Surrogate-model predictions

According to ML-estimated HSE06, a titanium dopant on a molybdenum site neighboring a scandium dopant on a molybdenum site (Ti_Mo–Sc_Mo) in 2H-molybdenum disulfide in #194 has a binding energy for neutral defects (positive means attraction) of 0.22 eV.